Properties predicted by machine learning for known or invented materials

| Formula | Space group | Theory | Valence spin splitting [meV] |
|---|---|---|---|
| HgGeCl$_3$ | P$\bar{1}$, no. 2 | ML-r2SCAN + spin-orbit coupling | 0.00 |